gold(001)/pentatitanium trisilicide (101̄0) (Mn5Si3 structure) interface | ML-r²SCAN+rVV10 (remark: this method failed a lab check) | ideal work of separation: 3.34 J m-2
Y3Cd on amorphous HfO2 with 2 O/nm² between them | ML-DFT (r2SCAN) (remark: a learned potential made the glass; this method failed a lab check) | effective gate work function φm,eff: 3.33 eV
PuMo6S8 [R-3], (11-20) surface | ML-r²SCAN+rVV10 | surface formation energy: 0.84 J m-2
monoclinic As3 Be2 Ge2 P1 [C2, no. 5], Ga_Be | an ML model of the study of a defect (r²SCAN, against HSE06's band edges) (remark: further charges may be stable) | energy of formation of the defect with the Fermi energy at the gap centre, in the growth limit that favours it: 0.49 eV
triclinic Ag4 Fe1 Ga1 O6 P2 S6 [P1̄, no. 2] | ML-r²SCAN+U | electron effective mass m*: 14.1 m_e
Pd, dilute Ag impurity | ML-DFT (r2SCAN) | solution energy relative to the elemental solute: -0.01 eV
La2AgAl3 [R-3m], (0001) surface | an ML model of the study of adsorption in HSE06+D4 (starting from r²SCAN's structures) | OH adsorption energy (HSE06+D4): -1.71 eV
Cs7Cu7O12(O2)2 [P-1] | ML-DFT (r2SCAN) | average linear thermal expansivity at T = 300 K: 24.3 10⁻⁶/K
In₀.₈₇₅Ga₀.₁₂₅As₀.₄₃₇₅P₀.₅₆₂₅–cadmium sulfide heterointerface, strained to InP (001) | ML-HSE06 + spin-orbit coupling (remark: this method failed a lab check) | valence band offset of In₀.₈₇₅Ga₀.₁₂₅As₀.₄₃₇₅P₀.₅₆₂₅ with respect to CdS: 1.14 eV
glassy Sb₀.₇₆S₀.₁₇Ni₀.₀₇ | ML-r²SCAN+rVV10 (remark: a learned potential made the glass) | formation energy: 0.01 eV/atom
Cu(111) on AlF3(01−12) (rhombohedral trifluoride structure) | ML-r²SCAN+rVV10 with HSE06 band edges | Schottky barrier height for electrons: 2.03 eV
rhombohedral As4 Cd1 Ga4 S1 [R3m, no. 160], Mg_Ga | ML-hybrid DFT (HSE06) (remark: further charges may be stable) | transition level ε(0/-) measured from the VBM: 0.03 eV
amorphous Si67La19Y14 oxynitride with 10% N | an ML model of a learned potential | density (d): 3.63 g cm⁻³
Cd2BeS3 [Cmc21], Cd vacancy, in the growth that favours it most | ML-r²SCAN+rVV10 with HSE06 band edges (remark: further charges may be stable) | defect formation energy at mid-gap: 1.49 eV
Ni3S2I2 [I213] | ML-r²SCAN+rVV10 | hole effective mass mh*: 1.98 m_e
SiS2 [P42/nmc], neutral S vacancy, S-rich | ML-r²SCAN+rVV10 | E_form: 2.19 eV